Surrogate-model predictions

Calculations on Hf on Al's site next to Mn on Al's site in wurtzite AlN [P63mc] with ML-predicted DFT-HSE06 yield a binding energy (energy cost of separating the pair) for Hf_Al× + Mn_Al′ -> (Hf_Al-Mn_Al)′ of 0.55 eV.